Output of a DFT surrogate for known or invented materials.

ML-r2SCAN+U run on CuNa2O2 (space group C2/m) finished: vibrational free energy (1000 K) = -268 meV/atom
ML-r2SCAN run on Ho6Hf5B2N6 (space group P-6m2) finished: absorption of a small sphere in water (700 to 1350 nm) = 7.42 μm²/μm³